Values estimated by a neural network (not simulated directly)

Compound, Functional, Remark, Conduction band discontinuity ΔEc (positive if higher in In₀.₁₈₇₅Ga₀.₈₁₂₅Sb) [eV]
junction between In₀.₁₂₅Ga₀.₈₇₅As₀.₁₈₇₅Sb₀.₈₁₂₅ and InₓGa₁₋ₓSb (x = 0.1875) on a (110) GaSb substrate, ML-HSE06+SOC, this method failed a lab check, 0.26